ML estimates for known or invented materials (not first-principles results):

According to ML-r²SCAN, hexagonal TiNiIr (P6_3/mmc) has a bulk-to-shear modulus ratio of 2.4.

According to ML-r2SCAN+rVV10 and r2SCAN, hexagonal ordered In0.25Al0.75S (P6_3mc) has a m_pol (holes) of 1.1 m_e.

According to ML-r2SCAN+U, tetragonal CaCuMg30O32 (P4/mmm) has a mean atomic volume of 9.4 A^3/atom.

According to ML-r2SCAN+rVV10, tetragonal Sn5NaSe4 (I4/m) has a solar absorptance of an opaque sample of 44 %.